According to ML-DFT (r2SCAN), the a-HfSiO4/crystalline Zr3HfC4 interface (remark: a learned potential made the glass; this method failed a lab check) has an EWF of 4.73 eV.
According to ML-HSE06+SOC, the GaAs/Zn0.75Cd0.25Se0.9375Te0.0625 heterojunction, pseudomorphic on GaAs(110) (remark: this method failed a lab check) has a valence band offset E_v(first layer) − E_v(second layer) of 0.66 eV.
At the ML-r²SCAN+rVV10 level, C15H14I2N2O3 (P-1) shows an electron effective mass m* of 6.5 mₑ.
At the ML-DFT (r2SCAN) level, Cr2Mn2Ir3Pd (Pmm2) shows a compression modulus of 193 GPa.
At the ML-r²SCAN+rVV10 level, a-Hf16.7Nb14.2O69 (remark: a learned potential made the glass) shows a formation energy per atom of -3.30 eV atom⁻¹.
According to ML-r²SCAN+rVV10, P63mc AlN (10-10) deposited on F-43m GaAs (111)B (remark: this method failed a lab check) has a separation work of 1.68 J m⁻².
According to ML-DFT (r2SCAN), Ga3NaN5 (P-6m2) has a heat of formation of -0.20 eV atom⁻¹.
According to ML-DFT (r2SCAN), a-Zn41Al7.2O51.8 (remark: a learned potential made the glass) has a static dielectric constant of 11.4.
At the ML-DFT (r2SCAN) level, SrNi4Se3 (P4/mmm) shows a compression modulus of 73 GPa.
At the ML-r²SCAN+rVV10 level, BaGeMgBi2 (Cmc21) (remark: without LO-TO splitting) shows a highest-frequency Γ mode without LO–TO splitting of 240 1/cm.
At the ML-r²SCAN+rVV10 level, InAl3Mn12As12 (P1) shows an estimated electronic band gap of 0.00 eV.
According to ML-r²SCAN+U, CuTlCs2O2 (P-4) has an electron effective mass m* of 0.93 mₑ.
According to ML-hybrid DFT (HSE06), Ni(C2H3N)2I2·4H2O (P21/c) has an estimated electronic band gap of 4.13 eV.
At the ML-DFT (r2SCAN) level, a neutral O vacancy (VO) in HfPdRa2O6 (Fm-3m) (at the O-rich extreme) shows a defect formation energy of 2.71 eV.
According to ML-r²SCAN+D4, K4Si5Pd2Se5S24 (P63/mmc) has a low-frequency dielectric constant of 7.1.
According to ML-DFT (r2SCAN), CaLa2Mg (Immm) has a plasma frequency of 2.82 eV.
At the ML-DFT-PBEsol level, Ga5Ir4Si (Pna21) shows a shear modulus of 76 GPa.
At the ML-DFT (r2SCAN) level, La2SiO5(102) (P21/c) (from the bulk band edges) shows a VBM depth below vacuum of 6.22 eV.
According to ML-r²SCAN+rVV10 with HSE06 band edges, the Pm-3m YAg (110)/Fm-3m KBr (110) interface (remark: this method failed a lab check) has a φ_Bn of 0.83 eV.
At the ML-r²SCAN+U level, a neutral O vacancy (VO) in Mn2Li4Si3O10 (C2/c) (at the O-rich extreme) shows a defect formation energy of 5.87 eV.
According to ML-DFT (r2SCAN), PdLaP (P63/mmc) has a ρ(300 K) of 62 μΩ-cm.
According to ML-DFT (r2SCAN), Br in hcp Co at 750 K has a grain boundary segregation free energy of -1.09 eV.
According to ML-r²SCAN+rVV10, a-Ta24.5Sc5.7O69.8 (remark: a learned potential made the glass) has a Young's modulus of elasticity of 97 GPa.
According to ML-DFT (r2SCAN), MgPC2O5 (P21/c) has a high-frequency dielectric constant ε_∞ (r2SCAN) of 2.63.
At the ML-DFT (r2SCAN) level, TiFeKSe3 (P21/m) shows a ρ(300 K) of 156 μΩ-cm.
At the ML-hybrid DFT (HSE06) level, RuMnBa2Ge6 (Fm-3m) shows an estimated electronic band gap of 0.00 eV.
According to ML-r²SCAN+rVV10, Fm-3m CaF2 (110) deposited on I41/amd Mg2NF (001) (remark: this method failed a lab check) has a separation work of 0.89 J m⁻².
According to ML-DFT-PBEsol, Sn3Cu2Cd3Li4Se12 (Pna21) has a heat of formation of -0.58 eV atom⁻¹.
According to ML-r²SCAN+rVV10 with HSE06 band edges, the P42/mnm CoF2 (110)/Pna21 ZnCl2 (010) heterointerface has a valence band offset E_v(film) − E_v(substrate) of 0.95 eV.
At the ML model of the study of adsorption in HSE06 (starting from r²SCAN's structures) level, Pd5NiCo9Mg5(110) (Pmn21) shows a ΔE_ads(CO) at the HSE06 level of -1.70 eV.
At the ML-DFT (r2SCAN) level, the (100) surface of FeAsN (P21/c) (from the bulk band edges) shows a VBM depth below vacuum of 4.93 eV.
According to an ML model of a learned potential, amorphous Sb48Y23Sc18Ti11 oxide has a density (d) of 4.62 g cm⁻³.